Surrogate-model predictions for known or invented materials.

With ML-r²SCAN+rVV10, we obtain for R-3m Bi2Te2Se(0001) on Fm-3m NaF(100) (remark: this method failed a lab check) a work of separation (WoS) of 0.20 J/m2.